Values estimated by a neural network (not calculations):

Compound  Symmetry  Case  Method  Remark  Result
NaLi2Cd8Pt2Si4Cl5  R-3m  -  ML-HSEsol  -  predicted bandgap 0.41 eV
In2SnO5  Cmcm  Sb_Sn defect, growth conditions most conducive to defect formation  ML-r2SCAN with HSE06 band edges  further charges may be stable  energy of defect formation with the Fermi level at the gap centre -1.55 eV
ZnBiPTe  Pmn21  -  ML-r2SCAN  -  optical dielectric constant calculated with r2SCAN 13.8
non-crystalline B–Mg–Zr–O (24.2 at.% B, 12.9 at.% Mg, 4.6 at.% Zr and 58.3 at.% O)  -  -  ML-r2SCAN+rVV10  a learned potential made the glass  density 2.86 g/cm³
Cs4PaO5  I4  -  ML-r2SCAN, quasi-harmonic to first order  -  r2SCAN-calculated average linear thermal expansivity at T = 300 K 21.3 ×10⁻⁶ K⁻¹
C32H32N6O2  P21/c  -  ML-r2SCAN+rVV10  -  bulk modulus B0 13.1 GPa
(111)-oriented Ag2CdSnO4 surface  C2/m  -  ML-r2SCAN+rVV10  -  ionization potential (IP) 5.48 eV
HfNb3BiS  P4mm  -  ML-r2SCAN+rVV10  -  predicted bandgap 0.00 eV
(010)-oriented Cu5Zn2Al2 surface  C2/m  -  ML-RPBE  -  RPBE adsorption energy of N 0.37 eV
BTa4Co5Ge5  I-4  -  ML-r2SCAN+rVV10  -  bulk modulus B0 211 GPa
Mg2Ga3Ge6Rh7  C2/m  -  ML-r2SCAN  -  bulk modulus B0 146 GPa
ZrS(001)/Ag2ZnSnS4(001) interface  -  -  ML-r2SCAN+rVV10  this method failed a lab check  work per unit area to separate the interface into two free surfaces 0.64 J/m2